Estimated by a model fitted to DFT

Re(0001) on ZnF2(100) (rutile structure) was studied in estimated r²SCAN+rVV10 (remark: this method has passed no lab check, and failed one on pairs that react), where its ideal work of separation equals 0.78 J/m².
MoSi$_2$ (101) with a WP$_2$ (010) overlayer was studied in estimated r²SCAN+rVV10, where its ideal work of separation equals 2.15 J/m².
Cmce Ba2PdF6(100) on I4/mmm Sr3Ti2O7(001) was studied in estimated r²SCAN+rVV10, where its ideal work of separation equals 0.81 J/m².
Within estimated r²SCAN+rVV10, TiAl (001) with a NbSb$_2$ (20$\bar{1}$) overlayer is found to have an ideal work of separation of 3.47 J/m².
Within estimated r²SCAN+rVV10, V$_2$MoO$_8$ (010) with a TaN (10$\bar{1}$0) [P$\bar{6}$m2] overlayer (remark: this method failed a lab check: work of separation) is found to have an ideal work of separation of 1.66 J/m².
hexagonal NbN (10$\bar{1}$0) with a Ta$_4$N$_5$ (100) overlayer was studied in estimated r²SCAN+rVV10, where its ideal work of separation equals 2.31 J/m².
Fddd TiGe2(010) on Cmce Ga(100) was studied in estimated r²SCAN+rVV10, where its ideal work of separation equals 1.68 J/m².
Within estimated r²SCAN+rVV10, Ag$_2$BaSnS$_4$ (001) with a Fe$_2$B (001) overlayer (remark: this method failed a lab check: work of separation) is found to have an ideal work of separation of 2.08 J/m².
AlGa$_3$N$_4$ (010) [wurtzite (11-20)] with a PtGe (011) overlayer was studied in estimated r²SCAN+rVV10 (remark: this method failed a lab check: work of separation), where its ideal work of separation equals 1.78 J/m².
Within estimated r²SCAN+rVV10, Lu$_2$Ti$_2$O$_7$ (110) with a Co$_2$Si (001) overlayer (remark: this method failed a lab check: work of separation) is found to have an ideal work of separation of 1.63 J/m².
Within estimated r²SCAN+rVV10, Sr$_2$Nb$_2$O$_7$ (010) with a GdGaO$_3$ (001) overlayer is found to have an ideal work of separation of 1.6 J/m².
TaS$_2$ (0001) with a PtCoO$_2$ (11$\bar{2}$0) overlayer was studied in estimated r²SCAN+rVV10, where its ideal work of separation equals 1.32 J/m².
Within estimated r²SCAN+rVV10, R-3c Al2O3(11-23) on R-3m BaGeF6(10-10) is found to have an ideal work of separation of 0.77 J/m².
Within estimated r²SCAN+rVV10, P63/mmc Hf(0001) on Pm-3m TaIr3(111) is found to have an ideal work of separation of 5.45 J/m².
Within estimated r²SCAN+rVV10, Fm-3m Ag(100) on P63/mmc V2AlC(0001) is found to have an ideal work of separation of 3.17 J/m².
Ta$_2$C (0001) with a NbTe$_2$ (20$\bar{1}$) overlayer was studied in estimated r²SCAN+rVV10, where its ideal work of separation equals 1.97 J/m².
Within estimated r²SCAN+rVV10, Cmcm ZrSi2(021) on Im-3m Ta(100) is found to have an ideal work of separation of 4.08 J/m².
Within estimated r²SCAN+rVV10, LuMg (110) with an Y$_2$C (0001) overlayer is found to have an ideal work of separation of 1.9 J/m².
Within estimated r²SCAN+rVV10, the Ir (111)/N-ended tungsten carbide-type TaN (10$\bar{1}$2) interface (remark: this method has passed no lab check, and failed one on pairs that react) is found to have an ideal work of separation of 2.84 J/m².
Within estimated r²SCAN+rVV10, Rb$_2$HgO$_2$ (001) with a NiAl (111) overlayer (remark: this method failed a lab check: work of separation) is found to have an ideal work of separation of 0.37 J/m².
Pt$_2$Si (112) with a Ta$_2$Se (001) overlayer was studied in estimated r²SCAN+rVV10, where its ideal work of separation equals 0.78 J/m².
Within estimated r²SCAN+rVV10, Mo (110) with a Ti$_6$Ge$_5$ (010) overlayer is found to have an ideal work of separation of 4.36 J/m².
Within estimated r²SCAN+rVV10, Sr$_2$Nb$_2$O$_7$ (010) with a LaMg (110) overlayer (remark: this method failed a lab check: work of separation) is found to have an ideal work of separation of 2.27 J/m².
Within estimated r²SCAN+rVV10, Pm-3m FeCo(110) on Pnna BiTaO4(010) (remark: this method failed a lab check: work of separation) is found to have an ideal work of separation of 0.6 J/m².
ZrS$_2$ (0001) with a Cu (111) overlayer was studied in estimated r²SCAN+rVV10 (remark: this method failed a lab check: work of separation), where its ideal work of separation equals 0.93 J/m².
Im-3m Mo(100) on P63/mmc K3Bi(0001) was studied in estimated r²SCAN+rVV10 (remark: this method failed a lab check: work of separation), where its ideal work of separation equals 0.78 J/m².
CaWO$_4$ (001) with a NbRh$_3$ (100) overlayer was studied in estimated r²SCAN+rVV10 (remark: this method failed a lab check: work of separation), where its ideal work of separation equals 1.97 J/m².
Within estimated r²SCAN+rVV10, P63/mmc Mg(0001) on I4/mmm WSi2(001) is found to have an ideal work of separation of 2.14 J/m².
MoO$_3$ (100) with a ZrGeTe$_4$ (010) overlayer was studied in estimated r²SCAN+rVV10, where its ideal work of separation equals 0.25 J/m².
Within estimated r²SCAN+rVV10, GaPO$_4$ (10$\bar{1}$0) with a Zr$_9$S$_2$ (101) overlayer (remark: this method failed a lab check: work of separation) is found to have an ideal work of separation of 2.2 J/m².
HfPdSn (110) with a TmTl (110) overlayer was studied in estimated r²SCAN+rVV10 (remark: this method failed a lab check: work of separation), where its ideal work of separation equals 2.55 J/m².
Within estimated r²SCAN+rVV10, the Fe (110)/NbSi$_2$ (11$\bar{2}$1) interface (remark: this method has passed no lab check, and failed one on pairs that react) is found to have an ideal work of separation of 4.06 J/m².